Machine-learning estimates, not calculations

Task: estimate the estimated r2SCAN+rVV10 result for a film of BaNb4O6(001) [P4/mmm] on Rh(100) [Fm-3m].
Answer: work of separation 2.18 J/m^2

Q: What does estimated r2SCAN+rVV10 give for a film of Mo5Ge3(110) [I4/mcm] on ZrC(100) [Fm-3m]?
A: The work of separation is 3.22 J/m^2.

Task: estimate the estimated r2SCAN+rVV10 result for P63/mmc NiSb(10-10) on Fd-3m YIr2(100).
Answer: work of separation 2.91 J/m^2

Task: estimate the estimated r2SCAN+rVV10 result for a film of PaAs2(001) [P4/nmm] on Sr2Ru3O10(10-1) [C2/m].
Answer: work of separation 3.52 J/m^2

Task: estimate the estimated r2SCAN+rVV10 result for a film of NiAl(111) [Pm-3m] on BaTe2(112) [I4/mcm] (remark: this method failed a lab check: work of separation).
Answer: work of separation 1.39 J/m^2

Q: What does estimated r2SCAN+rVV10 give for a film of LiGa(110) [Fd-3m] on GeS(100) [Pnma] (remark: this method failed a lab check: work of separation)?
A: The work of separation is 0.55 J/m^2.

Q: What does estimated r2SCAN+rVV10 give for a film of Cr3C2(001) [Pnma] on CuS(0001) [P63/mmc]?
A: The work of separation is 3.66 J/m^2.

Task: estimate the estimated r2SCAN+rVV10 result for a film of SnS(100) [Pnma] on Dy2O2Te(101) [I4/mmm].
Answer: work of separation 0.54 J/m^2

Task: estimate the estimated r2SCAN+rVV10 result for Sb(0001) on top of MoB(110) (α-MoB structure) (remark: this method has passed no lab check, and failed one on pairs that react).
Answer: work of separation 1.26 J/m^2

Task: estimate the estimated r2SCAN+rVV10 result for a film of AlGaN2(100) [Pmc21] [wurtzite (11-20)] on BaSnF6(10-10) [R-3].
Answer: work of separation 1.87 J/m^2

Q: What does estimated r2SCAN+rVV10 give for a film of Ti2N(210) [P42/mnm] on HgPo(100) [Fm-3m]?
A: The work of separation is 2.63 J/m^2.

Q: What does estimated r2SCAN+rVV10 give for Fm-3m AgCl(110) on Pnma CaZrO3(100)?
A: The work of separation is 1.24 J/m^2.

Q: What does estimated r2SCAN+rVV10 give for a film of Pd3Te2(010) [Cmcm] on SiC(110) [F-43m] (remark: this method failed a lab check: work of separation)?
A: The work of separation is 2.17 J/m^2.

Task: estimate the estimated r2SCAN+rVV10 result for a film of Cu2GeTe3(101) [Imm2] on Bi2Ru2O7(111) [Fd-3m].
Answer: work of separation 1.22 J/m^2

Q: What does estimated r2SCAN+rVV10 give for a film of Ru5Si3(010) [Pbam] on MoP(10-11) [P-6m2]?
A: The work of separation is 3.6 J/m^2.

Task: estimate the estimated r2SCAN+rVV10 result for a film of Ti5Si3(10-10) [P63/mcm] on AlSb(110) [F-43m] (remark: this method failed a lab check: work of separation).
Answer: work of separation 2.23 J/m^2

Task: estimate the estimated r2SCAN+rVV10 result for a film of Mg(10-10) [P63/mmc] on Ir(110) [Fm-3m].
Answer: work of separation 4.2 J/m^2

Q: What does estimated r2SCAN+rVV10 give for a film of MnPt(101) [P4/mmm] on Ti3InN(100) [Pm-3m]?
A: The work of separation is 3.53 J/m^2.

Q: What does estimated r2SCAN+rVV10 give for a film of V2AlC(0001) [P63/mmc] on LiOH(001) [P4/nmm] (remark: this method failed a lab check: work of separation)?
A: The work of separation is 0.6 J/m^2.

Q: What does estimated r2SCAN+rVV10 give for a film of Sr2Si(001) [Pnma] on La2O2Se(01-11) [P-3m1]?
A: The work of separation is 0.69 J/m^2.

Task: estimate the estimated r2SCAN+rVV10 result for Fm-3m Pt(110) on P63mc ZnS(10-10) (remark: this method failed a lab check: work of separation).
Answer: work of separation 1.81 J/m^2

Task: estimate the estimated r2SCAN+rVV10 result for Fm-3m Cu(110) on I4/mcm CoSn2(110).
Answer: work of separation 2.3 J/m^2

Q: What does estimated r2SCAN+rVV10 give for Fd-3m LaMg2(110) on Pm-3m LaMg(100)?
A: The work of separation is 1.55 J/m^2.

Task: estimate the estimated r2SCAN+rVV10 result for Fm-3m HfC(100) on P4/mbm V3B2(201).
Answer: work of separation 3.58 J/m^2